{"formula": "YTl₄Te₂SeBr₁₃", "sg": "P4̄m2", "xc": "ML-r2SCAN+rVV10", "vib. free energy (600 K) [meV/atom]": -275}
{"formula": "Hf₂Pd₂NO₄", "sg": "Pmm2", "xc": "ML-r²SCAN", "vib. free energy (600 K) [meV/atom]": -68}
{"formula": "lithium selenate (Li₂SeO₄)", "sg": "C2/m", "xc": "ML-r²SCAN", "vib. free energy (600 K) [meV/atom]": -27}
{"formula": "lanthanum gallium aluminum sulfide (LaGa₂AlS₆)", "sg": "C2/c", "xc": "ML-r²SCAN", "vib. free energy (600 K) [meV/atom]": -125}
{"formula": "intermetallic Ba₂SrGa₂₇Pd₉", "sg": "P4/nmm", "xc": "ML-r²SCAN", "vib. free energy (600 K) [meV/atom]": -191}
{"formula": "Lu₂PSe", "sg": "P6₃/mmc", "xc": "ML-r2SCAN+rVV10", "vib. free energy (600 K) [meV/atom]": -165}
{"formula": "Sr₂V₄RhO₃F₁₅", "sg": "P2₁/m", "xc": "ML-r²SCAN", "vib. free energy (600 K) [meV/atom]": -77}
{"formula": "NdSc(BO3)2", "sg": "R-3", "xc": "ML-r²SCAN", "vib. free energy (600 K) [meV/atom]": -3}
{"formula": "gadolinium scandium iodide (GdScI₆)", "sg": "P2/m", "xc": "ML-r2SCAN+rVV10", "vib. free energy (600 K) [meV/atom]": -266}
{"formula": "Hf₂TeS₃", "sg": "P3̄m1", "xc": "ML-r2SCAN+rVV10", "vib. free energy (600 K) [meV/atom]": -152}
{"formula": "K₈GdBi₃Br₂O₉", "sg": "R3̄m", "xc": "ML-r2SCAN+rVV10", "vib. free energy (600 K) [meV/atom]": -150}
{"formula": "niobium selenide (Nb₃Se₂)", "sg": "I4/mmm", "xc": "ML-r2SCAN+rVV10", "vib. free energy (600 K) [meV/atom]": -145}
{"formula": "barium ruthenium tin oxide (Ba₃RuSn₂O₉)", "sg": "P3̄m1", "xc": "ML-r2SCAN+U", "vib. free energy (600 K) [meV/atom]": -82}
{"formula": "MgTeO₄", "sg": "Pbcn", "xc": "ML-r²SCAN", "vib. free energy (600 K) [meV/atom]": -16}
{"formula": "MnGa₂Te₃S", "sg": "P1", "xc": "ML-r2SCAN+rVV10", "vib. free energy (600 K) [meV/atom]": -188}
{"formula": "Mg11In8Ga8Rh9", "sg": "I4mm", "xc": "ML-r²SCAN", "vib. free energy (600 K) [meV/atom]": -162}
{"formula": "Mg(NH₂)₂", "sg": "P2₁/c", "xc": "ML-r²SCAN", "vib. free energy (600 K) [meV/atom]": 126}
{"formula": "Mn3TiO8", "sg": "Cmc21", "xc": "ML-r2SCAN+U", "vib. free energy (600 K) [meV/atom]": -4}
{"formula": "Bi(OH)₂F", "sg": "Pmmn", "xc": "ML-r²SCAN", "vib. free energy (600 K) [meV/atom]": 20}
{"formula": "scandium aluminum antimonide (ScAlSb₂)", "sg": "I4̄2d", "xc": "ML-r2SCAN+rVV10", "vib. free energy (600 K) [meV/atom]": -172}
{"formula": "barium lanthanum yttrium sulfide (Ba₃LaYS₆)", "sg": "R3̄c", "xc": "ML-r2SCAN+rVV10", "vib. free energy (600 K) [meV/atom]": -169}
{"formula": "Mg₃Al₃TaSi₂O₁₄", "sg": "P321", "xc": "ML-r²SCAN", "vib. free energy (600 K) [meV/atom]": 2}
{"formula": "manganese bismuth niobium oxide (Mn₂BiNbO₆)", "sg": "R3", "xc": "ML-r2SCAN+U", "vib. free energy (600 K) [meV/atom]": -81}
{"formula": "BaBPS₄", "sg": "Pnma", "xc": "ML-r2SCAN+rVV10", "vib. free energy (600 K) [meV/atom]": -106}